Estimated by a model fitted to DFT

TiC(100) grown on Y2C3(100) was studied in estimated r²SCAN+rVV10, where its work of separation (WoS) equals 1.8 J/m^2.
Within estimated r²SCAN+rVV10, I41/amd Sn(100) on Immm Na2PtO2(001) (remark: this method failed a lab check: work of separation) is found to have a work of separation (WoS) of 0.46 J/m^2.
Within estimated r²SCAN+rVV10, InOF(100) grown on CaCO3(0001) is found to have a work of separation (WoS) of 1.29 J/m^2.
Within estimated r²SCAN+rVV10, Pd3B(001) grown on ZrGe2(021) is found to have a work of separation (WoS) of 2.49 J/m^2.
KPrO2(10-14) grown on SrCaGe(001) was studied in estimated r²SCAN+rVV10, where its work of separation (WoS) equals 0.5 J/m^2.
P63cm GdInO3(11-20) on P6322 CaTa4O11(11-20) was studied in estimated r²SCAN+rVV10, where its work of separation (WoS) equals 2.59 J/m^2.
CuZn(110) on VC(001) (rock salt structure) was studied in estimated r²SCAN+rVV10 (remark: this method has passed no lab check, and failed one on pairs that react), where its interfacial cleavage energy equals 2.13 J/m^2.
Within estimated r²SCAN+rVV10, Ge3N4(10-10) grown on VFeSb(110) is found to have a work of separation (WoS) of 2.3 J/m^2.
W2B(101) grown on trigonal SiO2(10-10) was studied in estimated r²SCAN+rVV10 (remark: this method failed a lab check: work of separation), where its work of separation (WoS) equals 2.99 J/m^2.
Mo3Te4(10-11) grown on Mo3Ge(110) was studied in estimated r²SCAN+rVV10, where its work of separation (WoS) equals 2.59 J/m^2.
Within estimated r²SCAN+rVV10, Cmcm HfGe2(021) on Cc Ga2Se3(010) (remark: this method failed a lab check: work of separation) is found to have a work of separation (WoS) of 0.72 J/m^2.
Within estimated r²SCAN+rVV10, Pm-3m NbIr3(110) on I4/mmm NbGa3(001) is found to have a work of separation (WoS) of 4.69 J/m^2.
Li(100) grown on SrCu2O2(101) was studied in estimated r²SCAN+rVV10 (remark: this method failed a lab check: work of separation), where its work of separation (WoS) equals 1.52 J/m^2.
Ta2GaC(0001) grown on Hf3Ge2(111) was studied in estimated r²SCAN+rVV10, where its work of separation (WoS) equals 4.13 J/m^2.
Within estimated r²SCAN+rVV10, CuS2(100) grown on Ag2F(10-10) is found to have a work of separation (WoS) of 0.88 J/m^2.
Within estimated r²SCAN+rVV10, Hf(0001) on Mo2N(001) (anti-anatase structure) (remark: this method has passed no lab check, and failed one on pairs that react) is found to have an interfacial cleavage energy of 4.36 J/m^2.